ML-r²SCAN, quasi-harmonic to first order gives Sr$_{5}$InSn$_{2}$Bi$_{5}$ intermetallic [Amm2, orthorhombic] an α$_{V}$/3 at 300 K (r2SCAN) of 18.2 ppm/°C.

ML-r2SCAN gives Ag$_{2}$CdSiTeS$_{3}$ [Amm2, orthorhombic] a direction-averaged coefficient of linear thermal expansion (CLTE) at 300 K of 7.1 ppm/°C.